Estimated by a model fitted to DFT

crystal & theory & remark & work of interfacial separation [J/m^2] \\
\hline
hexagonal Tm(10$\bar{1}$0)/orthorhombic ZrO$_{2}$(100) & estimated r2SCAN+rVV10 & this method failed a lab check: work of separation & 2.29 \\
tetragonal Ta$_{2}$Si(112)/hexagonal C(0001) & estimated r2SCAN+rVV10 & - & 1.4 \\